ML-DFT (r2SCAN) gives a-Si0.45Zr0.26Ti0.19Ta0.1Ox (remark: a learned potential made the glass) a static dielectric constant of 10.7.
ML-DFT (r2SCAN) gives a-Ge–Si–Sb–Te (8 at.% Ge, 42 at.% Si, 5 at.% Sb and 45 at.% Te) (remark: a learned potential made the glass) a static dielectric constant of 14.6.
ML-DFT (r2SCAN) predicts that a-Ta0.74Si0.21Sr0.05Ox (remark: a learned potential made the glass) has a static dielectric constant of 14.0.
ML-DFT (r2SCAN) gives amorphous Sb24In18S58 (remark: a learned potential made the glass) a static dielectric constant of 22.9.
ML-DFT (r2SCAN) predicts that a-AlTaOx (Al:Ta = 79:21) (remark: a learned potential made the glass) has a static dielectric constant of 10.6.
ML-DFT (r2SCAN) predicts that amorphous silicon germanium zirconium oxide (Ge/(Si+Ge+Zr) = 0.13, Zr/(Si+Ge+Zr) = 0.07) (remark: a learned potential made the glass) has a static dielectric constant of 4.45.
ML-DFT (r2SCAN) predicts that a-Nb0.62Sr0.38Ox (remark: a learned potential made the glass) has a static dielectric constant of 16.9.
ML-DFT (r2SCAN) predicts that a-Al-B-O-N (cation ratio Al:B = 76:24, N/(N+O) = 0.4) (remark: a learned potential made the glass) has a static dielectric constant of 8.3.
ML-DFT (r2SCAN) gives a-Al0.64Ta0.29Zr0.07Ox (remark: a learned potential made the glass) a static dielectric constant of 12.2.
ML-DFT (r2SCAN) gives a-In0.46Zn0.34Sn0.1Al0.1Ox (remark: a learned potential made the glass) a static dielectric constant of 14.5.
ML-DFT (r2SCAN) predicts that a-Sn-Ca-O-N (cation ratio Sn:Ca = 95:5, N/(N+O) = 0.41) (remark: a learned potential made the glass) has a static dielectric constant of 20.9.
ML-DFT (r2SCAN) predicts that a-TaBiAlOx (Ta:Bi:Al = 79:16:5) (remark: a learned potential made the glass) has a static dielectric constant of 19.7.
ML-DFT (r2SCAN) predicts that a-Ta0.38Si0.26Zr0.21Hf0.15Ox (remark: a learned potential made the glass) has a static dielectric constant of 13.5.
ML-DFT (r2SCAN) predicts that a-Ge–As–Se (19 at.% Ge, 51 at.% As and 30 at.% Se) (remark: a learned potential made the glass) has a static dielectric constant of 13.4.
ML-DFT (r2SCAN) predicts that amorphous Si75Mg13Zr12 oxynitride with 35% N (remark: a learned potential made the glass) has a static dielectric constant of 8.1.
ML-DFT (r2SCAN) predicts that amorphous Mg38Sn37Se19Ga6 oxide (remark: a learned potential made the glass) has a static dielectric constant of 12.1.